# Properties predicted by machine learning

| compound | space group | theory | ωp [eV] |
|---|---|---|---|
| tetragonal LaMg4Ni2 | I4/mmm | ML-r2SCAN | 3.9 |
| rhombohedral Co3Ag9Sn4B4 | R-3c | ML-r2SCAN | 3.0 |
| rhombohedral Ba3Pt7Al2 | R-3m | ML-r2SCAN | 3.2 |
| tetragonal YIrPdGe2 | I-4m2 | ML-r2SCAN | 4.2 |